Machine-learning estimates, not calculations

When Ag (001) bonded to layered boron nitride-structured BN (0001) is calculated with surrogate r2SCAN+rVV10 (remark: this method failed its lab check), the interfacial cleavage energy is 0.4 J/m2.
We ran surrogate r2SCAN+rVV10 on P63/mmc Cr2AlC(0001) on P63/mmc Ti3AlC2(0001) and found that its work of separation (WoS) is 5.24 J/m2.
When cubic GeTe (110)/half-Heusler LiAlSi (110) is calculated with surrogate r2SCAN+rVV10, the work of separation (WoS) is 1.1 J/m2.
When trigonal Co2AlSi2 (0001)/orthorhombic Ag2SO4 (001) is calculated with surrogate r2SCAN+rVV10 (remark: this method failed a lab check: work of separation), the work of separation (WoS) is 1.42 J/m2.
When Pm-3m SrHg(110) on Fm-3m Pt(110) is calculated with surrogate r2SCAN+rVV10, the work of separation (WoS) is 3.61 J/m2.
We ran surrogate r2SCAN+rVV10 on t-ZrO2 (001)/orthorhombic Ca2Sn (001) and found that its work of separation (WoS) is 1.29 J/m2.
When tetragonal TaO2 (110)/orthorhombic Ba2ZnAs2 (010) is calculated with surrogate r2SCAN+rVV10 (remark: this method failed a lab check: work of separation), the work of separation (WoS) is 0.91 J/m2.
When monoclinic Nb6C5 (110)/trigonal La2O2S (0001) is calculated with surrogate r2SCAN+rVV10 (remark: this method failed a lab check: work of separation), the work of separation (WoS) is 1.82 J/m2.
We ran surrogate r2SCAN+rVV10 on Fd-3m LaRh2(110) on Cmcm La3TaO7(001) (remark: this method failed a lab check: work of separation) and found that its work of separation (WoS) is 1.73 J/m2.
When tetragonal Ba2Nb5O9 (001)/spinel ZnCr2O4 (100) is calculated with surrogate r2SCAN+rVV10 (remark: this method failed a lab check: work of separation), the work of separation (WoS) is 2.21 J/m2.
We ran surrogate r2SCAN+rVV10 on Im-3m Cs(110) on P-31c Ti3O(0001) and found that its work of separation (WoS) is 0.92 J/m2.
When P6/mmm YGa2(11-20) on I4/mcm Mo5Ge3(100) is calculated with surrogate r2SCAN+rVV10, the work of separation (WoS) is 2.18 J/m2.
We ran surrogate r2SCAN+rVV10 on hexagonal Hf (10-11)/α-CaF2 (111) (remark: this method failed a lab check: work of separation) and found that its work of separation (WoS) is 0.81 J/m2.
When L12 TmIn3 (110)/monoclinic BaBiO3 (111) is calculated with surrogate r2SCAN+rVV10 (remark: this method failed a lab check: work of separation), the work of separation (WoS) is 3.04 J/m2.
We ran surrogate r2SCAN+rVV10 on orthorhombic TiSi (210)/tetragonal CuBSe2 (110) (remark: this method failed a lab check: work of separation) and found that its work of separation (WoS) is 1.08 J/m2.
We ran surrogate r2SCAN+rVV10 on monoclinic NbTe2 (10-1)/3C-Ag (110) and found that its work of separation (WoS) is 0.77 J/m2.
We ran surrogate r2SCAN+rVV10 on cubic LaMg (100)/cubic Na2Se (110) (remark: this method failed a lab check: work of separation) and found that its work of separation (WoS) is 0.7 J/m2.
We ran surrogate r2SCAN+rVV10 on tetragonal Mo5Ge3 (100)/tetragonal MoB (001) and found that its work of separation (WoS) is 2.71 J/m2.
We ran surrogate r2SCAN+rVV10 on C2/m Nb6C5(11-1) on R-3m Ti8C5(01-15) and found that its work of separation (WoS) is 4.29 J/m2.
We ran surrogate r2SCAN+rVV10 on orthorhombic Mo2C (111)/orthorhombic PtGe2 (010) and found that its work of separation (WoS) is 3.06 J/m2.
When tetragonal MoSi2 (110)/trigonal BaMg2P2 (0001) is calculated with surrogate r2SCAN+rVV10 (remark: this method failed a lab check: work of separation), the work of separation (WoS) is 1.66 J/m2.
We ran surrogate r2SCAN+rVV10 on tetragonal W2B (101)/t-HfO2 (001) (remark: this method failed a lab check: work of separation) and found that its work of separation (WoS) is 2.45 J/m2.
When cubic GaSb (110)/rhombohedral BaSnF6 (11-20) is calculated with surrogate r2SCAN+rVV10, the work of separation (WoS) is 0.22 J/m2.
We ran surrogate r2SCAN+rVV10 on tetragonal Mo3B2 (100)/rutile-type IrO2 (100) and found that its work of separation (WoS) is 4.18 J/m2.
When La(111) on CaCO3(10−14) (calcite structure) is calculated with surrogate r2SCAN+rVV10 (remark: this method failed a lab check: a work of adhesion's change between two substrates), the interfacial cleavage energy is 0.84 J/m2.
We ran surrogate r2SCAN+rVV10 on ReO3-type ScF3 (110)/orthorhombic SrZrO3 (001) and found that its work of separation (WoS) is 2.23 J/m2.
When face-centered cubic Pd (111)/ε-Ni3N (11-21) is calculated with surrogate r2SCAN+rVV10, the work of separation (WoS) is 3.76 J/m2.
When TiAl (101) bonded to HfN (001) is calculated with surrogate r2SCAN+rVV10 (remark: this method has passed no lab check, and failed one on pairs that react), the interfacial cleavage energy is 2.56 J/m2.
We ran surrogate r2SCAN+rVV10 on orthorhombic Pd7Se4 (100)/face-centered cubic Au (111) and found that its work of separation (WoS) is 1.88 J/m2.
We ran surrogate r2SCAN+rVV10 on Pb (001) bonded to MoN (10−11) (remark: this method has passed no lab check, and failed one on pairs that react) and found that its interfacial cleavage energy is 1.6 J/m2.
When Pnma ZrPtGe(101) on Cmcm SrSn(001) is calculated with surrogate r2SCAN+rVV10, the work of separation (WoS) is 1.71 J/m2.
When La (001) bonded to SrO (110) is calculated with surrogate r2SCAN+rVV10 (remark: this method failed a lab check: a work of adhesion's change between two substrates), the interfacial cleavage energy is 1.51 J/m2.